Formula & Symmetry & Theory & Remark & r2SCAN-calculated gap including spin-orbit effects [eV] \\
\hline
triclinic Bi$_{15}$AuO$_8$F$_{32}$ & P1 & ML-r2SCAN + SOC & - & 2.27 \\
trigonal HfSnCl$_6$ & P$\bar{3}$1c & ML-r2SCAN + SOC & - & 3.39 \\
monoclinic S$_{17}$H$_{20}$ClB & P2$_1$ & ML-r2SCAN + SOC & - & 3.15 \\
trigonal KTlF$_4$ & P3$_1$ & ML-r2SCAN + SOC & - & 3.19 \\
Zn3SbBr3 & Cmc21 & ML-r2SCAN + SOC & - & 1.67 \\
Ag9HoS6 & P1 & ML-r2SCAN + SOC & 4f levels left out & 0.63 \\
monoclinic CsTlWS$_4$ & P2$_1$/m & ML-r2SCAN + SOC & - & 2.28 \\
orthorhombic CaInPbF$_7$ & C222$_1$ & ML-r2SCAN + SOC & - & 4.85 \\
orthorhombic C$_4$H$_5$N$_3$O$_5$ & Cmc2$_1$ & ML-r2SCAN + SOC & - & 2.81 \\
hexagonal NdScO$_3$ & P6$_3$/mmc & ML-r2SCAN + SOC & 4f levels left out & 3.54 \\
monoclinic B$_{14}$H$_{12}$Cl$_2$Te$_2$ & C2/c & ML-r2SCAN + SOC & - & 3.07 \\
CsSbSe6 & P21/c & ML-r2SCAN + SOC & - & 1.28 \\
orthorhombic C$_7$H$_7$TlCl$_3$KO & Pca2$_1$ & ML-r2SCAN + SOC & - & 3.27 \\
hexagonal ZnGaAsO & P6$_3$mc & ML-r2SCAN + SOC & - & 0.33 \\
monoclinic Ag$_2$HgBr$_3$I & Cm & ML-r2SCAN + SOC & - & 1.21 \\
triclinic BaNa$_8$SeO$_8$ & P1 & ML-r2SCAN + SOC & - & 1.72 \\
monoclinic Rb$_2$CsScBr$_6$ & P2$_1$/c & ML-r2SCAN + SOC & - & 3.82 \\
monoclinic Rb$_2$TlLaF$_8$ & P2/m & ML-r2SCAN + SOC & - & 3.72 \\
CdTe3As2Pb2Se2O3 & P-1 & ML-r2SCAN + SOC & - & 0.88 \\
rhombohedral SrHgO$_2$ & R$\bar{3}$m & ML-r2SCAN + SOC & - & 2.88 \\
triclinic C$_7$H$_{11}$NO$_5$ & P$\bar{1}$ & ML-r2SCAN + SOC & - & 3.14 \\
orthorhombic CeVO$_2$I & Cmcm & ML-r2SCAN + SOC & - & 0.72 \\
orthorhombic Ba(NbF$_6$)(ScF$_4$) & Pnma & ML-r2SCAN + SOC & - & 5.46 \\
orthorhombic CsB$_4$O$_6$ & Pbam & ML-r2SCAN + SOC & - & 3.40 \\
trigonal Nb$_4$V$_2$W$_3$O$_{24}$ & P$\bar{3}$m1 & ML-r2SCAN + SOC & - & 1.92 \\
triclinic C$_8$H$_8$O$_2$S$_2$ & P$\bar{1}$ & ML-r2SCAN + SOC & - & 2.46 \\
orthorhombic RaYIn$_2$CuPtSe$_8$ & Cmcm & ML-r2SCAN + SOC & - & 0.45 \\
RbNaLi2Cl4 & I222 & ML-r2SCAN + SOC & - & 5.99 \\
monoclinic Ta$_2$CoPtSn$_2$ & Pm & ML-r2SCAN + SOC & - & 0.74 \\
triclinic NiN$_2$O$_2$F$_4$ & P$\bar{1}$ & ML-r2SCAN + SOC & - & 1.26 \\
CTA (CsTiO(AsO$_4$)) & - & ML-r2SCAN + SOC & - & 3.50 \\
monoclinic Tl$_2$SrThSe$_4$ & P2/m & ML-r2SCAN + SOC & - & 1.45 \\